Estimates, from a fitted model

# ML-estimated second-order elastic constant C12 [GPa]
Ti$_{1.1}$Ni$_{0.9}$ = 106
Sm$_2$FeO$_4$ = 111
NaCaMnF$_5$ = 42.4
Na$_{0.71}$Mg$_{2.0295}$Sc$_{0.0205}$Al$_{4.62}$Fe$_{0.26}$Si$_{1.16}$O$_{12}$ (P6$_3$/m, No. 176) = 109
AlVCu$_2$ = 123
ErCo6Sn6 = 76
Ca$_6$SnO$_8$ = 63
CuCl$_{1.8}$I$_{0.2}$ = 15.3
ScAsO4 = 72
RbAlS$_2$ = 14.9
Re$_{0.16}$Os$_{0.84}$ = 240
Ce2Ti2O7 = 113
LiNiF$_3$ = 59
SiSe$_{0.06}$O$_{1.94}$ = 10.2
Cr$_2$Zn$_{17}$ = 65
Gd$_3$Ni$_{29}$Si$_4$B$_{10}$ = 132